Estimates for ideal, clean interfaces

We ran surrogate r2SCAN+rVV10 on MoB2 (10-11) (R-3m) covered by TiAlN2 (001) (P4/mmm) [rock salt (100)] and found that its work of separation W_sep is 3.2 J m-2.